Under ambient conditions, Nb2ZnC (#194) has an ML-estimated CTE of 5.7 10⁻⁶/K.
Room-temperature ML-estimated thermal expansion coefficient of Na2Ni2TeS6: 21 10⁻⁶/K
Datasheet — K2Mg2BiH9
ML-estimated coefficient of linear thermal expansion ........ 28.8 10⁻⁶ K⁻¹
The standard ML-estimated CTE of NbTi2 is 2.0 10⁻⁶/K.